Estimated by a model fitted to DFT

Compound	Space group	System	Functional	Remark	Result
bixbyite In2O3	Ia-3	Se on O's site next to Zr on In's site	surrogate hybrid DFT (HSE06)	-	E$_{bind}$ (> 0 is attractive) for (Se$_{\mathrm{O}}$-Zr$_{\mathrm{In}}$)$^{+3}$ from Se$_{\mathrm{O}}^{+2}$ + Zr$_{\mathrm{In}}^{+1}$ -0.75 eV
hexagonal GaN	-	Be-O pair (Be$_{\mathrm{i}}$–O$_{\mathrm{N}}$)	ML-hybrid DFT (HSE06)	shallow levels aren't counted	(+3/+1) level relative to the valence band maximum 2.56 eV
baddeleyite (O$_{2}$Zr)	-	vacancy-As pair (V$_{\mathrm{Zr}}$–As$_{\mathrm{O}}$)	surrogate hybrid DFT (HSE06)	shallow levels aren't counted	(+5/+3) level's depth below the conduction band minimum 4.23 eV
cubic BAs	F-43m	interstitial Co next to interstitial Co	surrogate hybrid DFT (HSE06)	-	E$_{bind}$ (> 0 is attractive) for Fermi energy at the valence band edge -0.29 eV
zincblende CdTe	F$\bar{4}$3m	Si-Ge pair (Si$_{\mathrm{Te}}$–Ge$_{\mathrm{Cd}}$)	estimated hybrid DFT (HSE06)	shallow levels aren't counted	(+2/0) level relative to the valence band maximum 0.17 eV
SeZn	F$\bar{4}$3m	Ag$_{\mathrm{i}}$ diffusion, zinc-blende, +2 charge state	ML-DFT (r2SCAN)	-	migration barrier 0.39 eV
zinc-blende GaAs	F-43m	Si on As's site next to interstitial K	ML-hybrid DFT (HSE06)	-	E$_{bind}$ (> 0 is attractive) for neutral defects 1.74 eV
alpha-Al$_{2}$O$_{3}$	-	Zn-Sn pair (Zn$_{\mathrm{Al}}$–Sn$_{\mathrm{Al}}$)	estimated hybrid DFT (HSE06)	shallow levels aren't counted	(0/-2) level's depth below the conduction band minimum 1.82 eV
rutile O$_{2}$Ti	-	H-Be pair (H$_{\mathrm{i}}$–Be$_{\mathrm{Ti}}$)	surrogate hybrid DFT (HSE06)	shallow levels aren't counted	(-1/-2) level relative to the valence band maximum 3.31 eV
Y2O3	Ia-3	S migration by the interstitial mechanism, bixbyite, charge 0	ML-estimated DFT (r2SCAN)	-	migration barrier 1.37 eV
zincblende GeSi	-	Fe-Ru pair (Fe$_{\mathrm{i}}$–Ru$_{\mathrm{Ge}}$), an ordered alloy	ML-predicted hybrid DFT (HSE06)	shallow levels aren't counted	(+1/0) level's depth below the conduction band minimum 0.53 eV
3C-GaP	-	Zr-O pair (Zr$_{\mathrm{Ga}}$–O$_{\mathrm{P}}$)	ML-predicted hybrid DFT (HSE06)	-	E$_{bind}$ (> 0 is attractive) for (O$_{\mathrm{P}}$-Zr$_{\mathrm{Ga}}$)$^{-1}$ from O$_{\mathrm{P}}^{-1}$ + Zr$_{\mathrm{Ga}}^{0}$ 1.18 eV
hexagonal La$_{2}$O$_{3}$	-	C-C pair (C$_{\mathrm{O}}$–C$_{\mathrm{La}}$)	ML-hybrid DFT (HSE06)	-	E$_{bind}$ (> 0 is attractive) for (C$_{\mathrm{La}}$-C$_{\mathrm{O}}$)$^{+5}$ from C$_{\mathrm{La}}^{+1}$ + C$_{\mathrm{O}}^{+4}$ 2.81 eV
4H-CSi	-	Sb-P pair (Sb$_{\mathrm{C}}$–P$_{\mathrm{C}}$)	ML-estimated hybrid DFT (HSE06)	-	E$_{bind}$ (> 0 is attractive) for (P$_{\mathrm{C}}$-Sb$_{\mathrm{C}}$)$^{0}$ from P$_{\mathrm{C}}^{+1}$ + Sb$_{\mathrm{C}}^{+1}$ + 2 e⁻ -0.32 eV
hexagonal GeO$_{2}$	-	Cl-Hf pair (Cl$_{\mathrm{i}}$–Hf$_{\mathrm{Ge}}$)	ML-estimated hybrid DFT (HSE06)	shallow levels aren't counted	(+1/0) level relative to the valence band maximum 3.33 eV
rutile SnO2	P42/mnm	Fe on Sn's site next to Sc on Sn's site	estimated hybrid DFT (HSE06)	shallow levels aren't counted	(+2/+1) level relative to the valence band maximum 0.05 eV
diamond cubic Si	-	interstitial vanadium atom adjacent to an interstitial O atom	ML-hybrid DFT (HSE06)	-	E$_{bind}$ (> 0 is attractive) for (O$_{\mathrm{i}}$-vanadium$_{\mathrm{i}}$)$^{0}$ from O$_{\mathrm{i}}^{0}$ + vanadium$_{\mathrm{i}}^{0}$ 0.66 eV
alpha-quartz O$_{2}$Si	P3$_{2}$21	Re-As pair (Re$_{\mathrm{Si}}$–As$_{\mathrm{Si}}$)	ML-hybrid DFT (HSE06)	shallow levels aren't counted	(+1/0) level relative to the valence band maximum 3.31 eV
zincblende BN	-	vacancy-Mg pair (V$_{\mathrm{N}}$–Mg$_{\mathrm{B}}$)	ML-estimated hybrid DFT (HSE06)	-	E$_{bind}$ (> 0 is attractive) for (Mg$_{\mathrm{B}}$-V$_{\mathrm{N}}$)$^{-1}$ from Mg$_{\mathrm{B}}^{-1}$ + V$_{\mathrm{N}}^{0}$ 2.84 eV
HfZrO4	Pc	Mg on Hf's site next to interstitial Co, an ordered alloy	ML-hybrid DFT (HSE06)	-	E$_{bind}$ (> 0 is attractive) for (Mg$_{\mathrm{Hf}}$-Co$_{\mathrm{i}}$)$^{-3}$ from Mg$_{\mathrm{Hf}}^{-2}$ + Co$_{\mathrm{i}}^{-1}$ 0.17 eV
polar orthorhombic HfO$_{2}$	Pca2$_{1}$	vacancy-B pair (V$_{\mathrm{O}}$–B$_{\mathrm{Hf}}$)	ML-hybrid DFT (HSE06)	-	E$_{bind}$ (> 0 is attractive) for (B$_{\mathrm{Hf}}$-V$_{\mathrm{O}}$)$^{-5}$ from B$_{\mathrm{Hf}}^{-3}$ + V$_{\mathrm{O}}^{-2}$ 0.57 eV
w-AlN	-	Y-Ni pair (Y$_{\mathrm{Al}}$–Ni$_{\mathrm{Al}}$)	surrogate hybrid DFT (HSE06)	-	E$_{bind}$ (> 0 is attractive) for Fermi energy at the valence band edge 0.12 eV
diamond (C)	-	F-Ga pair (F$_{\mathrm{i}}$–Ga$_{\mathrm{C}}$)	ML-hybrid DFT (HSE06)	-	E$_{bind}$ (> 0 is attractive) for (Ga$_{\mathrm{C}}$-F$_{\mathrm{i}}$)$^{-2}$ from Ga$_{\mathrm{C}}^{-1}$ + F$_{\mathrm{i}}^{-1}$ -1.14 eV
β-Ga$_{2}$O$_{3}$	-	N-Y pair (N$_{\mathrm{i}}$–Y$_{\mathrm{Ga}}$)	ML-estimated hybrid DFT (HSE06)	-	E$_{bind}$ (> 0 is attractive) for (Y$_{\mathrm{Ga}}$-N$_{\mathrm{i}}$)$^{+2}$ from Y$_{\mathrm{Ga}}^{0}$ + N$_{\mathrm{i}}^{+2}$ -0.03 eV